Properties predicted by machine learning for real and hypothetical materials (not first-principles results)

| Formula | Symmetry | System | Method | Remark | Result |
|---|---|---|---|---|---|
| RhScLa$_{2}$O$_{6}$ | Pmc2$_{1}$ | - | ML-r²SCAN | - | heat of formation -3.10 eV/atom |
| Be3Sn on amorphous ZrO2 | - | - | ML-r²SCAN | a learned potential made the glass | work of separation with slabs frozen at the interface geometry 2.55 J m-2 |
| ordered CaHf$_{0.5}$Ti$_{0.5}$O$_{3}$ | P4mm | $\mathrm{F_{O}}$ | ML-r2SCAN with HSE06 band edges | further charges may be stable | (+1/0) defect level above the top of the valence band 3.79 eV |
| Hf2Pd2AlSb | I-42d | Sc on Sb's site, in the growth that favours it most | ML-r2SCAN with HSE06 band edges | further charges may be stable | defect formation energy at mid-gap 2.61 eV |
| Ag2CuPt2O6 | C2/m | (20-1) surface | ML-r²SCAN | - | surface energy 0.87 J m-2 |
| amorphous Ta$_{0.79}$Si$_{0.1}$Zr$_{0.06}$Ti$_{0.05}$O$_{2.4}$ | - | - | ML-r2SCAN+rVV10 | a learned potential made the glass | gravimetric density 6.74 g/cm³ |
| amorphous Si$_{0.44}$Al$_{0.42}$Y$_{0.14}$O$_{1.72}$ | - | - | ML-r²SCAN | a learned potential made the glass | predicted bandgap energy with band tails included 4.55 eV |
| Co$_{2}$P$_{2}$O$_{5}$ | P$\bar{1}$ | - | ML-r2SCAN+U | - | heat of formation -1.68 eV/atom |
| BiAl₂P | I-42d, No. 122 | hydrogen interstitial (Hᵢ) | an ML model of the study of a defect (r2SCAN+rVV10, against HSE06's band edges) | further charges may be stable | mid-gap defect formation energy in the most favourable chemical-potential limit 1.52 eV |
| ScPd2Ga on In2AsP(001) | - | - | ML-r²SCAN | - | interfacial energy 0.27 J m-2 |
| GeTa$_{4}$O$_{12}$ | I$\bar{4}$ | - | ML-r²SCAN | - | G 78 GPa |
| RbNbO3 | C2/m | V on Nb's site | ML-HSE06 | further charges may be stable | (0/-1) defect level above the top of the valence band 2.86 eV |